ML-r²SCAN+rVV10 predicts that Ir(001) on MgB-ended MgB2(10−14) (aluminium diboride structure) (remark: this method failed a lab check) has a W_ad (capped at 2γ_metal) of 4.34 J m-2.

ML-r²SCAN+rVV10 predicts that Pt(111)/Mo2C(101) (remark: this method failed a lab check) has a W_ad (capped at 2γ_metal) of 4.23 J m-2.

ML-r²SCAN+rVV10 predicts that W(110) on MoO2(−101) (tugarinovite structure) (remark: this method failed a lab check) has a W_ad (capped at 2γ_metal) of 3.13 J m-2.

ML-r²SCAN+rVV10 gives Cu(111)/Si-ended La2SiO5(010) (remark: this method failed a lab check) a W_ad (capped at 2γ_metal) of 0.83 J m-2.

ML-r²SCAN+rVV10 gives Cu3Au(111) on WSi2(101) (molybdenum disilicide structure) (remark: this method failed a lab check) a W_ad (capped at 2γ_metal) of 3.07 J m-2.

ML-r²SCAN+rVV10 gives CuAu(101) on Sc2O3(110) (bixbyite structure) (remark: this method failed a lab check) a W_ad (capped at 2γ_metal) of 1.00 J m-2.

ML-r²SCAN+rVV10 predicts that Pb(001)/BaWO4(001) (remark: this method failed a lab check) has a W_ad (capped at 2γ_metal) of 0.299 J m-2.

ML-r²SCAN+rVV10 gives CuAu(101) on NbB(111) (CrB structure) (remark: this method failed a lab check) a W_ad (capped at 2γ_metal) of 2.79 J m-2.

ML-r²SCAN+rVV10 gives Ag(001)/LiCl(110) (remark: this method failed a lab check) a W_ad (capped at 2γ_metal) of 0.476 J m-2.

ML-r²SCAN+rVV10 gives Pb(111) on TiN(001) (rock salt structure) (remark: this method failed a lab check) a W_ad (capped at 2γ_metal) of 0.88 J m-2.

ML-r²SCAN+rVV10 gives Ru(0001)/MgF2(110) (remark: this method failed a lab check) a W_ad (capped at 2γ_metal) of 0.68 J m-2.

ML-r²SCAN+rVV10 gives Ag(001)/W2C(111) (remark: this method failed a lab check) a W_ad (capped at 2γ_metal) of 2.46 J m-2.

ML-r²SCAN+rVV10 gives Zr(0001) on B-ended TaB2(0001) (aluminium diboride structure) (remark: this method failed a lab check) a W_ad (capped at 2γ_metal) of 3.92 J m-2.

ML-r²SCAN+rVV10 predicts that Ir(001)/BaWO4(001) (remark: this method failed a lab check) has a W_ad (capped at 2γ_metal) of 0.99 J m-2.

ML-r²SCAN+rVV10 gives Cd(0001)/Ga-ended Ti2GaC(0001) (remark: this method failed a lab check) a W_ad (capped at 2γ_metal) of 0.92 J m-2.

ML-r²SCAN+rVV10 predicts that Ta(110)/MoN(0001) (remark: this method failed a lab check) has a W_ad (capped at 2γ_metal) of 5.7 J m-2.

ML-r²SCAN+rVV10 gives Cr(110) on IrO2(100) (rutile structure) (remark: this method failed a lab check) a W_ad (capped at 2γ_metal) of 4.75 J m-2.

ML-r²SCAN+rVV10 gives Zn(0001) on LaGaO3(120) (orthorhombic perovskite structure) (remark: this method failed a lab check) a W_ad (capped at 2γ_metal) of 0.77 J m-2.

ML-r²SCAN+rVV10 gives Ir(111)/RuB2(110) (remark: this method failed a lab check) a W_ad (capped at 2γ_metal) of 4.56 J m-2.

ML-r²SCAN+rVV10 gives Hf(0001)/rutile-structured TiO2(101) (remark: this method failed a lab check) a W_ad (capped at 2γ_metal) of 3.42 J m-2.

ML-r²SCAN+rVV10 gives CuPd(110)/LaPO4(010) (remark: this method failed a lab check) a W_ad (capped at 2γ_metal) of 0.71 J m-2.

ML-r²SCAN+rVV10 gives In(101)/LiCl(110) (remark: this method failed a lab check) a W_ad (capped at 2γ_metal) of 0.306 J m-2.

ML-r²SCAN+rVV10 predicts that Sr(001)/AlN(10−10) (remark: this method failed a lab check) has a W_ad (capped at 2γ_metal) of 0.83 J m-2.

ML-r²SCAN+rVV10 predicts that Al3Sc(111)/Nb2C(01−12) (remark: this method failed a lab check) has a W_ad (capped at 2γ_metal) of 2.89 J m-2.

ML-r²SCAN+rVV10 gives Co(0001)/IrO2(100) (remark: this method failed a lab check) a W_ad (capped at 2γ_metal) of 3.27 J m-2.

ML-r²SCAN+rVV10 predicts that Pt(001)/rutile-structured TiO2(110) (remark: this method failed a lab check) has a W_ad (capped at 2γ_metal) of 1.18 J m-2.

ML-r²SCAN+rVV10 gives Sr(111)/NiSi(011) (remark: this method failed a lab check) a W_ad (capped at 2γ_metal) of 0.85 J m-2.

ML-r²SCAN+rVV10 gives Bi(0001) on YF3(010) (β-YF3 structure) (remark: this method failed a lab check) a W_ad (capped at 2γ_metal) of 0.228 J m-2.

ML-r²SCAN+rVV10 gives TiAl(101)/Si2N2O(010) (remark: this method failed a lab check) a W_ad (capped at 2γ_metal) of 2.58 J m-2.

ML-r²SCAN+rVV10 gives Al(001)/MgF2(101) (remark: this method failed a lab check) a W_ad (capped at 2γ_metal) of 0.377 J m-2.

ML-r²SCAN+rVV10 gives Nb(110)/VB(101) (remark: this method failed a lab check) a W_ad (capped at 2γ_metal) of 4.88 J m-2.

ML-r²SCAN+rVV10 predicts that Al(111) on Y-ended YB2(0001) (aluminium diboride structure) (remark: this method failed a lab check) has a W_ad (capped at 2γ_metal) of 2.03 J m-2.